Properties predicted by machine learning for known or invented materials (not first-principles results):

compound, symmetry, method, predicted bandgap [eV]
Hf9Ge3Pb4O32, R3, ML-DFT-HSE06, 3.06